Calculated results with some random noise added

{"formula": "4H-SiC", "sg": "P63mc", "case": "one F atom in an interstitial position immediately neighbouring an empty Si lattice site", "xc": "approximate HSE06", "remark": "v_Si–F_i can rearrange into a lower defect; v_Si can rearrange into a lower defect", "binding energy of the -1 complex [eV]": 3.31}
{"formula": "HfO2", "sg": "Pca21", "case": "Si-on-Hf substitution directly beside one Mg atom in place of a host Hf atom", "xc": "approximate HSE06", "remark": "the host may rearrange around Mg_Hf–Si_Hf(0)", "position of the 0/-2 level above the VBM [eV]": 1.81}
{"formula": "wurtzite GaN", "sg": "P63mc", "case": "Al on Ga's site next to B on Ga's site", "xc": "approximate HSE06", "binding energy associated with Al_Ga(0) + B_Ga(0) → Al_Ga–B_Ga(0) [eV]": -0.35}
{"formula": "Hf0.5Zr0.5O2 in hafnia's polar orthorhombic form, with Hf and Zr in alternate (001) planes", "case": "single H interstitial adjacent to the Al_Zr substitutional defect", "xc": "approximate HSE06", "binding energy (positive if they attract) (Fermi level at the conduction band's bottom) [eV]": 0.03}
{"formula": "α-Al2O3", "case": "C_O-V_O pair", "xc": "approximate HSE06", "binding energy (positive if they attract) (between neutral defects) [eV]": 1.13}
{"formula": "In2O3", "sg": "Ia-3", "case": "zinc migration by the interstitial mechanism, bixbyite, charge +2", "xc": "approximate HSE06", "diffusion barrier (in all three dimensions) [eV]": 0.67}